ML-r²SCAN predicts that Ir4GeAu3 in Pm has a hyperbolic window width of 0.00 eV. ML-r2SCAN shifted to the HSE06 gap predicts that CaNa2HgF6 in C2/m has a birefringence in the long-wavelength limit of 0.017. ML-r²SCAN predicts that BeSnAs2 in P-4m2 has an atomic volume of 22 A^3/atom. ML-r2SCAN+U shifted to the HSE06 gap predicts that Mg2P3O8 in C2 has an ideal solar cell efficiency for a 0.5 μm thick absorber with direct absorption only of 0 %. ML-r2SCAN shifted to the HSE06 gap predicts that Pb2V2O5(SeO3)2 in P-1 has a long-wavelength limit of the optical refractive index n_∞ of 2.2. ML-r²SCAN predicts that Zr2ScZn5Ru3Rh4 in Pm has a plasma frequency along the direction where it is lowest of 3.1 eV. ML-r2SCAN+rVV10 predicts that Sr3CaY4Bi4S16 in P-1 has a phonon free energy at 50 K of 31 meV per atom. ML-r2SCAN with HSE06 band edges gives a Pd5In3 contact to GaAs(110) (remark: this method failed a lab check) a p-type Schottky barrier of 0.5 eV. ML-r²SCAN gives SrLaAg5Pt5 in I4/mmm a small-sphere absorption in water over the 400–700 nm range of 17 μm²/μm³. ML-r²SCAN gives MgIrSi in Imma a square root of the mean-square Fermi velocity of 6.3 ×10⁵ m/s. ML-r²SCAN gives Au4SrGa in P4/mmm a small-sphere absorption in water over the 700–1350 nm range of 4.1 μm²/μm³. ML-r²SCAN gives TiRu3O8 in Immm a largest atomic magnetic moment of 0.9 μB.